- NiAlW$_{2}$O$_{8}$ in P1, no. 1: ML-r2SCAN+U (remark: without LO-TO splitting) highest Γ-point phonon frequency 901 1/cm
- CoSi–InAs(110) interface: ML-DFT-r2SCAN interfacial energy γ 1.72 J/m^2
- GaAlSb$_{2}$ in I$\bar{4}$2d, no. 122, Fe replacing Ga (FeGa): ML-DFT-HSE06 (remark: further charges may be stable) (−/0) charge transition level above the VBM 0.21 eV
- NbTeCl$_{3}$ in P2/c, no. 13, S replacing Cl (SCl), in the growth that favours it most: ML-r2SCAN+rVV10 with HSE06 band edges (remark: further charges may be stable) defect formation energy with E$_{F}$ halfway between the VBM and CBM 0.63 eV
- Sn3Ti on amorphous HfSiO4 with 2 O/nm² between them: ML-DFT-r2SCAN (remark: a learned potential made the glass; this method failed a lab check) effective gate work function φ$_{m}$,eff 4.46 eV
- amorphous Ti30Si19F34N17 at 2.777 g/cm³: ML-r2SCAN+rVV10 (remark: a learned potential made the glass) formation energy relative to the pure elements -1.56 eV per atom
- Sn2SiS4 in Pnma, (001) surface, from the bulk band edges: ML-DFT-HSE06 valence band maximum below the vacuum level 5.64 eV
- HfRh$_{3}$–AlP(001) interface: ML-DFT-r2SCAN interfacial energy γ 0.25 J/m^2
- SiPd$_{2}$In (100) surface in Fm$\bar{3}$m, no. 225: ML-DFT-r2SCAN E$_{surf}$ 0.91 J/m^2
- amorphous Ge$_{35}$Te$_{65}$: an ML model of a learned potential dens. 5.35 g/cm3
- CaMnCoGe$_{2}$ (101) surface in I$\bar{4}$m2, no. 119: ML-DFT-r2SCAN E$_{surf}$ 1.22 J/m^2
- Cr$_{3}$Se$_{4}$ in P6$_{3}$/m, no. 176: ML-DFT-r2SCAN bulk modulus B 48.1 GPa
- amorphous 90.1SiO$_{2}$·4.7B$_{2}$O$_{3}$·5.2BaO: ML-r2SCAN with HSE06's shift (remark: a learned potential made the glass; this method failed a lab check) predicted Tauc-plot optical bandgap 7.31 eV
- Mg$_{11}$As$_{4}$Se$_{5}$ (01$\bar{1}$2) surface in R$\bar{3}$m, no. 166: ML-DFT-r2SCAN E$_{surf}$ 0.60 J/m^2
- BiOBr monolayer/Nb$_{2}$CS$_{2}$: ML-r2SCAN+rVV10 with HSE06 band edges (remark: this method failed a lab check) Schottky barrier to the conduction band 0.86 eV
- Mg7Ga4Cu4SeS14 in Imm2: ML-r2SCAN+rVV10 hole effective mass m$_{h}$* 1.45 m0